Machine-learning estimates, not calculations

monoclinic ZrO2, Cu diffusing interstitially, neutral; surrogate r2SCAN; migration barrier 1.81 eV
4H-SiC, Co diffusing interstitially, neutral; estimated r2SCAN; migration barrier 1.45 eV
θ-Al2O3, Ni diffusing interstitially, +1 charge state; ML-predicted r2SCAN; migration barrier 0.17 eV
HfO2 in P21/c, N migration by the interstitial mechanism, monoclinic, charge -3; ML-r2SCAN; migration barrier 2.28 eV
tetragonal SnO, vacancy-assisted diffusion of substitutional S on O sites, neutral; ML-predicted HSE06; migration barrier 2.15 eV
bixbyite Sc2O3, C diffusing interstitially, neutral; ML-r2SCAN; migration barrier 2.16 eV
zinc-blende GaP, Ge diffusing interstitially, -2 charge state; estimated r2SCAN; migration barrier 1.06 eV
wurtzite AlN, vacancy-assisted diffusion of substitutional Br on N sites, +3 charge state; surrogate HSE06; migration barrier 4.56 eV